Machine-learning estimates, not calculations

* cubic InP(110)/monoclinic As₂Se₃(010): estimated r2SCAN+rVV10 work of interfacial separation 0.39 J m⁻²
* Pm-3m AuZn(100) on P4/nmm BaHCl(001): estimated r2SCAN+rVV10 (remark: this method failed a lab check: work of separation) work of interfacial separation 0.46 J m⁻²
* trirutile MgSb₂O₆(001)/trigonal SrMg₂Bi₂(10-11): estimated r2SCAN+rVV10 work of interfacial separation 1.97 J m⁻²
* cubic AgCl(100)/trigonal BaZnO₂(01-12): estimated r2SCAN+rVV10 work of interfacial separation 0.87 J m⁻²
* hexagonal Tc(0001)/orthorhombic Nb₃B₄(001): estimated r2SCAN+rVV10 work of interfacial separation 4.91 J m⁻²
* hexagonal LaZn₅(11-21)/4H SiC(10-10): estimated r2SCAN+rVV10 (remark: this method failed a lab check: work of separation) work of interfacial separation 2.67 J m⁻²
* cubic Ca₃SnO(100)/cubic PbTe(110): estimated r2SCAN+rVV10 work of interfacial separation 0.75 J m⁻²
* tetragonal V₅Si₃(100)/cubic GeTe(100): estimated r2SCAN+rVV10 (remark: this method failed a lab check: work of separation) work of interfacial separation 3.26 J m⁻²
* hexagonal LiPd(10-11)/cubic ZnAl₂O₄(111): estimated r2SCAN+rVV10 (remark: this method failed a lab check: work of separation) work of interfacial separation 3.22 J m⁻²
* anti-anatase-structured Mo₂N(001)/Ga(010) interface: estimated r2SCAN+rVV10 (remark: this method has passed no lab check, and failed one on pairs that react) work of separation (WoS) 2.48 J m⁻²
* cubic NdB₆(111)/trigonal ZrTe₂(0001): estimated r2SCAN+rVV10 work of interfacial separation 0.46 J m⁻²
* I4/mmm TiH2(101) on P6/mmm YB2(10-11): estimated r2SCAN+rVV10 work of interfacial separation 2.04 J m⁻²
* hexagonal TaS₂(0001)/cubic BAs(111)A: estimated r2SCAN+rVV10 (remark: this method failed a lab check: work of separation) work of interfacial separation 2.02 J m⁻²
* α-Pt₂Si(112)/tetragonal TaP(001): estimated r2SCAN+rVV10 work of interfacial separation 4.31 J m⁻²
* cubic LaPt₂(111)/cubic YPt₃(100): estimated r2SCAN+rVV10 work of interfacial separation 4.11 J m⁻²
* hexagonal NiSb(0001)/trigonal La₂O₂S(0001): estimated r2SCAN+rVV10 (remark: this method failed a lab check: work of separation) work of interfacial separation 2.21 J m⁻²
* hexagonal Hf₃Al₃C₅(0001)/tetragonal Bi₂O₂Te(112): estimated r2SCAN+rVV10 (remark: this method failed a lab check: work of separation) work of interfacial separation 1.94 J m⁻²
* hexagonal BaAgP(0001)/cubic InSb(111)A: estimated r2SCAN+rVV10 work of interfacial separation 0.91 J m⁻²
* cubic LaH₂(110)/cubic BaNbO₃(110): estimated r2SCAN+rVV10 work of interfacial separation 1.39 J m⁻²
* Pm-3m YbHg(110) on R-3 MgTiO3(10-14): estimated r2SCAN+rVV10 (remark: this method failed a lab check: work of separation) work of interfacial separation 1.56 J m⁻²
* tetragonal Nb₅Se₄(100)/hexagonal Mg(10-10): estimated r2SCAN+rVV10 work of interfacial separation 0.63 J m⁻²
* orthorhombic K₂PtS₂(011)/rhombohedral NaYS₂(10-14): estimated r2SCAN+rVV10 work of interfacial separation 0.39 J m⁻²
* Pnma LaYO3(001) on I-42d CuAlTe2(110): estimated r2SCAN+rVV10 work of interfacial separation 1.55 J m⁻²
* tetragonal Y₂BiO₂(103)/tetragonal Nb₃Si(100): estimated r2SCAN+rVV10 work of interfacial separation 1.94 J m⁻²